{"formula": "SrAl4O7 (strontium dialuminate)", "sg": "C2/c, #15", "case": "Li-on-Sr substitution (Li_{Sr})", "xc": "ML-r2SCAN with HSE06 band edges", "remark": "further charges may be stable", "charge-state transition level (0/-1) referenced to the VBM [eV]": 1.5}